{"compound": "amorphous (ZrO2)0.708(SiO2)0.267(Al2O3)0.026", "method": "ML-r2SCAN+rVV10", "remark": "a learned potential made the glass", "energy of formation ΔEf [eV atom⁻¹]": -3.44}
{"compound": "amorphous Si57Y37Ti6 oxynitride with 37% N", "method": "ML-r2SCAN meta-GGA", "remark": "a learned potential made the glass", "per-atom formation energy [eV atom⁻¹]": -2.53}
{"compound": "amorphous In15Ge37Te24Se24 (at.%)", "method": "ML-r2SCAN+rVV10", "remark": "a learned potential made the glass", "gravimetric density [g/cc]": 5.43}
{"compound": "amorphous Si48C52 (at.%, mass density 2.476 g cm⁻³)", "method": "ML-r2SCAN meta-GGA", "remark": "a learned potential made the glass", "static relative permittivity": 12.2}